{"formula": "amorphous Hf69Sr20Al11 oxynitride with 50% N", "xc": "ML-r2SCAN+rVV10", "remark": "a learned potential made the glass", "formation energy [eV/atom]": -2.6}